Estimates from a network trained on simulations for known or invented materials.

Calculations on S(P) in AgIn₂PS₂ (I4̄m2) with ML-HSE06 (remark: further charges may be stable) yield a transition level above valence band (+1/0) of 1.15 eV. With ML-r2SCAN+rVV10 with HSE06 band edges, we obtain for Seᵢ in K₂YAcSe₄ (P2/m) (remark: further charges may be stable) a transition level above valence band (+1/0) of 0.45 eV. Calculations on V on Ca's site in Ca2Ge (Pnma) with ML-HSE06 (remark: further charges may be stable) yield a transition level above valence band (+1/0) of 0.08 eV. Calculations on Al(Ca) in CaAl₂Sn₂O₈ (P1̄) with ML-r2SCAN with HSE06 band edges (remark: further charges may be stable) yield a transition level above valence band (+1/0) of 3.94 eV. Calculations on Nd(Cd) in PbBi₂CdO₆ (R3) with ML-r2SCAN with HSE06 band edges (remark: further charges may be stable; 4f levels left out) yield a transition level above valence band (+1/0) of 2.59 eV. Calculations on Ti(Nb) in Nb₂MoO₈ (P1) with ML-r2SCAN with HSE06 band edges (remark: further charges may be stable) yield a transition level above valence band (+1/0) of 0.90 eV. With ML-r2SCAN with HSE06 band edges, we obtain for Co(Al) in Ba₃Al₂F₁₂ (Pnnm) (remark: further charges may be stable) a transition level above valence band (+1/0) of 1.78 eV. With ML-HSE06, we obtain for W(Ta) in Ta₂Pt₃Se₈ (Pbam) (remark: further charges may be stable) a transition level above valence band (+1/0) of 0.98 eV. Calculations on F(C) in NaY(CO₃)F₂ (Pnma) with ML-r2SCAN with HSE06 band edges (remark: further charges may be stable) yield a transition level above valence band (+1/0) of 1.97 eV. Calculations on Ag(Ti) in titania (TiO₂) (P2₁/c) with ML-r2SCAN with HSE06 band edges (remark: further charges may be stable) yield a transition level above valence band (+1/0) of 0.69 eV. With ML-r2SCAN with HSE06 band edges, we obtain for C on O's site in NiHf11O24 (P-1) (remark: further charges may be stable) a transition level above valence band (+1/0) of 1.81 eV. With ML-r2SCAN with HSE06 band edges, we obtain for Ba vacancy in BaAu2O2 (I41/amd) (remark: further charges may be stable) a transition level above valence band (+1/0) of 0.01 eV. With ML-r2SCAN with HSE06 band edges, we obtain for F on O's site in Ba4Hf3O10 (I4/mmm) (remark: further charges may be stable) a transition level above valence band (+1/0) of 5.14 eV. Calculations on Ga(Be) in Ag₂BeSnSe₄ (I4̄) with ML-HSE06 (remark: further charges may be stable) yield a transition level above valence band (+1/0) of 1.47 eV. Calculations on Nb(Ti) in zinc metatitanate (ZnTiO₃) (R3̄) with ML-HSE06 (remark: further charges may be stable) yield a transition level above valence band (+1/0) of 4.04 eV. Calculations on Cr on Sn's site in Zr2RuPtSn2 (I-42d) with ML-DD-RSH-CAM (remark: further charges may be stable) yield a transition level above valence band (+1/0) of 0.05 eV. Calculations on Pm on Zn's site in ZnGa2SiAs4 (I-42m) with ML-r2SCAN with HSE06 band edges (remark: further charges may be stable; 4f levels left out) yield a transition level above valence band (+1/0) of 1.58 eV. Calculations on Sb(Al) in Ag₂Al₂SeS₃ (C2) with ML-DD-RSH-CAM (remark: further charges may be stable) yield a transition level above valence band (+1/0) of 1.67 eV. With ML-HSE06, we obtain for N vacancy in C5H5AgFN3O3 (P21212) (remark: further charges may be stable) a transition level above valence band (+1/0) of 0.84 eV. Calculations on N on C's site in Al4SiC4 (P63mc) with ML-r2SCAN with HSE06 band edges (remark: further charges may be stable) yield a transition level above valence band (+1/0) of 1.93 eV. Calculations on La on Ca's site in BaCaSn (Pnma) with ML-HSE06 (remark: further charges may be stable) yield a transition level above valence band (+1/0) of 0.54 eV. Calculations on Cl on O's site in Si(SeO3)2 (P21/c) with ML-HSE06 (remark: further charges may be stable) yield a transition level above valence band (+1/0) of 2.98 eV. With ML-HSE06, we obtain for V(Ti) in MgTiNi₂Bi₂ (I4̄2d) (remark: further charges may be stable) a transition level above valence band (+1/0) of 0.01 eV. Calculations on Mo(V) in Rb₃VO₃S (P2₁/m) with ML-DD-RSH-CAM (remark: further charges may be stable) yield a transition level above valence band (+1/0) of 3.88 eV.